Estimates from a network trained on simulations for materials that may not exist (not simulated directly)

crystal & symmetry & functional & hydrostatic bulk modulus [GPa] \\
\hline
Cu$_{4}$OF$_{6}$ & #15 & ML-r2SCAN+U & 73 \\
Ca$_{4}$LaZn$_{2}$Au$_{4}$ & #51 & ML-DFT (r2SCAN) & 52 \\
RhSbTe$_{4}$ & #10 & ML-r2SCAN+rVV10 & 41 \\
BaMgZr10Ni12 & Cm & ML-DFT (r2SCAN) & 108 \\
K$_{2}$UTeO$_{7}$ & #14 & ML-DFT (r2SCAN) & 56 \\
Ga$_{6}$Ag$_{5}$Bi$_{10}$Te$_{16}$ & #99 & ML-r2SCAN+rVV10 & 44 \\
InAl$_{2}$Au & #63 & ML-DFT (r2SCAN) & 81 \\
SrMgCo$_{2}$Ni$_{2}$ & #2 & ML-DFT (r2SCAN) & 74 \\
Mg$_{2}$Mn$_{4}$CuAs$_{2}$Se$_{12}$ & #146 & ML-DFT (r2SCAN) & 52 \\
Ti$_{8}$CuIr$_{6}$Pd & #51 & ML-DFT (r2SCAN) & 217 \\
La$_{8}$MgNi$_{2}$Al & #44 & ML-DFT (r2SCAN) & 36 \\
MgZrRh4Pd2 & P4/mmm & ML-DFT (r2SCAN) & 190 \\
SrCaSnN & #63 & ML-DFT (r2SCAN) & 49 \\
Y$_{2}$Ti$_{2}$Si$_{2}$N & #139 & ML-DFT (r2SCAN) & 117 \\
Pd$_{8}$MgTe$_{2}$ & #12 & ML-DFT (r2SCAN) & 122 \\
Nd$_{3}$BeCrTe$_{7}$ & #173 & ML-DFT (r2SCAN) & 42 \\
Gd2AlGe2 & C2/c & ML-DFT (r2SCAN) & 79 \\
Be$_{12}$NbCr$_{3}$Pd$_{9}$ & #47 & ML-DFT (r2SCAN) & 164 \\
Sr$_{5}$Ca$_{2}$TiAg$_{10}$ & #59 & ML-DFT (r2SCAN) & 39 \\
Ba$_{3}$Al$_{2}$Zn$_{2}$Rh$_{3}$ & #187 & ML-DFT (r2SCAN) & 48 \\
YSc3SbPd3 & Pm & ML-DFT (r2SCAN) & 96 \\
HfMn$_{2}$NiB$_{2}$O$_{9}$ & #2 & ML-DFT (r2SCAN) & 176 \\
MnHfNiAl & F-43m & ML-DFT (r2SCAN) & 163 \\
Pd$_{4}$TiAl$_{5}$ & #123 & ML-DFT (r2SCAN) & 153 \\
Mg$_{5}$ZrAu$_{6}$ & #71 & ML-DFT (r2SCAN) & 95 \\
Hf4Zr12Al4SbAs3N8 & P-6m2 & ML-DFT (r2SCAN) & 163 \\
Be3Mn4Ge3O12Se & P-43n & ML-r2SCAN+U & 110 \\
Pr$_{12}$B$_{12}$H$_{5}$Br$_{10}$ & #2 & ML-r2SCAN+rVV10 & 40 \\
BaCaSc3InPd9 & R3m & ML-DFT (r2SCAN) & 95 \\
Sc$_{4}$IrGe$_{2}$Al & #166 & ML-DFT (r2SCAN) & 102 \\
SrAgF$_{4}$ & #15 & ML-DFT (r2SCAN) & 57 \\
TaFe$_{6}$Au & #97 & ML-DFT (r2SCAN) & 173 \\